README: all listed values are machine-learned estimates of what the stated method would give and should not be cited as calculations or measurements. Some random noise has been added.

Question: For the Ru(0001)-on-rock salt-type SrO(001) interface carrying F at 2/3 monolayer coverage (remark: not checked against measurements), what is the relaxed work of adhesion in ML-estimated r2SCAN? Answer: 1.0 J/m².
Estimated film-substrate work of separation (including relaxation, with the impurity remaining on the surface where it is more stable) for the In(101)/HfO2(-111) (baddeleyite structure) interface after the addition of Cr at a coverage of 0.46 ML (remark: this method failed a lab check: a work of adhesion's change between two substrates) (ML-estimated r2SCAN+rVV10): about 0.9 J/m2.
For the interface between Sn(100) and MnP-type PtSi(210) containing N at 1.08 monolayer coverage (remark: not checked against measurements), the work of adhesion (energy per area to part the interface into relaxed surfaces, leaving the impurity where the energy is lower) at the ML-estimated r2SCAN level of theory is 1.1 J/m2.
The ML-estimated r2SCAN work of adhesion (energy per area to part the interface into relaxed surfaces, leaving the impurity where the energy is lower) for Mo(110) deposited over 3.5 P atoms per square nanometre on ζ-Fe2N-type Mo2C(101) (remark: not checked against measurements) is 3.3 J/m².
For a film of Pb(111) on baddeleyite-type ZrO2(-111) with F at 1 monolayer coverage at the interface (remark: this method failed a lab check: a work of adhesion's change between two substrates), the ML-estimated r2SCAN+rVV10 work of separation after relaxation is about 1.1 J/m².
In ML-estimated r2SCAN+rVV10, the impurity-modified work of separation associated with Ir(111) deposited over 10.1 atoms/nm² of Ti on PtCoO2(01-12) (delafossite structure) (remark: this method has passed no lab check, and failed one on pairs that react) is 4.5 J/m².
The table lists the ML-estimated r2SCAN relaxed work of separation for the Sn(100)/anti-anatase-type Mo2N(100) interface with a sheet density of 1.2e15 H atoms per cm² (remark: not checked against measurements) as 0.2 J/m².
For rock salt-type TiC(110) covered first with 7.6e14 atoms/cm² of H and then with Cu(001) (remark: not checked against measurements), the relaxed interfacial work of separation expected from ML-estimated r2SCAN is 1.9 J/m2.
Based on ML-estimated r2SCAN, the interfacial work of separation for N-ended Ta2N(-12-11) (ε-Fe2N structure) covered first with 2.9 atoms of C per square nanometre and then with NiAl(110) (remark: not checked against measurements) is estimated at about 2.48 J/m2.
Entry for Pb(111) on RuB2(110) (ruthenium diboride structure) with 1.4e15 atoms/cm² of B where the two meet (remark: not checked against measurements): ML-estimated r2SCAN relaxed separation energy per unit area = 0.9 J/m2.
The film-substrate work of separation (including relaxation, with the impurity remaining on the surface where it is more stable) for the Na(110)/SrF2(111) (fluorite structure) boundary decorated with Cr at a dose of 4.2e14 cm^-2 (remark: not checked against measurements), according to ML-estimated r2SCAN, is 0.8 J/m².
In this work, the work of separation after relaxation for the Mg(0001)-on-B-ended aluminium diboride-type ScB2(11-21) interface carrying a sheet density of 4.0e14 O atoms per cm² (remark: not checked against measurements) at the ML-estimated r2SCAN level is about 2.56 J/m2.
For NiAl(110)/anti-CdI2-type Ta2C(01-11) with N at an areal density of 11.5 nm^-2 between film and substrate (remark: not checked against measurements), we find the ML-estimated r2SCAN work of separation to be 1.5 J/m².
